Approximate values from a learned model for known or invented materials (not first-principles results).

Calculations on Sr4Cd2WMoO12 in P-1 with ML-r²SCAN+U yield a mean electron mass of 2.61 m_e.

Calculations on Sr6GeO8 in C2/m with ML-HSE06 yield an estimated band gap of 3.69 eV.

Calculations on the (131) surface of Y6NiTe3S2 in C2/m with ML-r²SCAN+rVV10 yield a surface energy of 0.79 J/m2.

Calculations on Ca(001) on LaScO3(010) (orthorhombic perovskite structure) with ML-r²SCAN+rVV10 with HSE06 band edges yield an electron barrier of 1.53 eV.

Calculations on Ba2YbAsO6 in P2_1/c (temperature: 300 K) with ML-r2SCAN yield an isotopically pure lattice thermal conductivity of 2.88 W/(m K).

Calculations on Fd-3m NdPt2(110) on Pnnm InS(010) with ML-r²SCAN+rVV10 with HSE06 band edges (remark: this method failed a lab check; 4f levels left out) yield an electron barrier of 0.84 eV.

Calculations on the (210) surface of Zn2SiO4 in P4332 (from the bulk band edges) with ML-r2SCAN yield an ionization energy of 7.61 eV.

With ML-r2SCAN, we obtain for intermetallic Ca3AuRh8 in R-3m a plasma frequency of 4.00 eV.

With ML-r²SCAN+rVV10 with HSE06 band edges, we obtain for the tetragonal YSi2(001)/Pr2O2Te(102) contact (remark: this method failed a lab check; 4f levels left out) an electron barrier of 1.38 eV.

Calculations on intermetallic Y2ScCu2 in C2/m with ML-r2SCAN yield a bulk modulus of 64 GPa.

With ML-r²SCAN+rVV10 with HSE06 band edges, we obtain for Fe(110) on Al2SiO5(101) (andalusite structure) an electron barrier of 2.75 eV.

With ML-r2SCAN, we obtain for amorphous Si0.42Ta0.41Sr0.17O2.03 (remark: a learned potential made the glass) a formation energy of -3.03 eV/atom.

With ML-r2SCAN, we obtain for Be30Cr2CdGa2O34 in Ima2 a hole mass of 19.9 m_e.

Calculations on Ba4Nb3Ag2GeN5 in P21/m with ML-r2SCAN yield a phonon-limited resistivity at 300 K of 58 μΩ cm.

Calculations on Hf2CoRhSb2 in I-42d with ML-HSE06 yield an estimated band gap of 1.46 eV.

With ML-r²SCAN+rVV10, we obtain for Ge2MgTe3 in Cc (remark: without LO-TO splitting) a top optical phonon of 237 cm-1.